Approximate values: calculated results with some random noise added.

Within the approximate r2SCAN approximation, the ΔEm for migration in the (0 0 1) plane for Hf interstitial migration in bulk 2H-tungsten diselenide (P63/mmc, q=+2, unpaired electrons: 2) (remark: r2SCAN's barrier changed by -0.15 eV from the smaller supercell to the larger, so it may not be converged in the cell's size) takes the value 1.1 eV.
In the case of vacancy-mediated Pd diffusion on the Ru sublattice in ruthenium, the 3D migration barrier from approximate r2SCAN is 2.24 eV.
Applied to Cmce P(010) on Pnma NdRhO3(100) (remark: 4f levels left out), approximate r2SCAN+rVV10 with HSE06 band edges gives the band offset VBM(film) − VBM(substrate) as about 1.56 eV.
In the case of Hf on Zr's site next to La on Zr's site in monoclinic ZrO2 (P21/c) (remark: the host may rearrange around Hf_Zr–La_Zr(+1); the host may rearrange around La_Zr(+1)), the Eb for (Hf_Zr-La_Zr) (q = +1) from Hf_Zr (q = 0) + La_Zr (q = +1) (isolated defects minus complex) from approximate r2SCAN is 0.15 eV.
For reference, the approximate HSE06 Eb for (Si_N-Ti_Si) (q = 0) from Si_N (q = +1) + Ti_Si (q = -1) (isolated defects minus complex) for the Ti_Si–Si_N center in β-silicon nitride is about 1.4 eV.
In approximate r2SCAN, the band line-up shift (GaAs minus Ge) associated with Se_Ge at the GaAs/Ge(001) heterointerface (0.78×10¹⁴ cm⁻²) is 0.2 eV.
The approximate HSE06 data give the metastable triple donor level (3+/2+) above Ev for the Ge_Zr–C_O center in monoclinic zirconia (P21/c) as about 2.13 eV.
[approximate r2SCAN] The transition level (0/2-) above Ev for the Zn_Al–Si_Al center in α-alumina is 7.2 eV.
Entry for Si on N's site next to a vacancy of N in beta-Si3N4 (P63/m): approximate HSE06 metastable acceptor level (0/-) below Ec = 3.0 eV.
Modelling the H_i–Ca_Al center in aluminum nitride with approximate HSE06, one finds that the metastable acceptor level (0/-) below Ec is about -0.14 eV.
As for the Al0.25Ga0.75N/GaN(0001) heterojunction, the band offset VBM(Al0.25Ga0.75N) − VBM(GaN) with approximate HSE06 comes out at about 0.0 eV.
This section concerns the Si/Si0.75Ge0.25(001) heterostructure with S replacing an interfacial Ge or Si atom (1.66×10¹⁴ cm⁻²) (remark: the alloy is an ordered stand-in), whose interfacial segregation energy (Si bulk reference) in approximate HSE06 is about -0.02 eV.
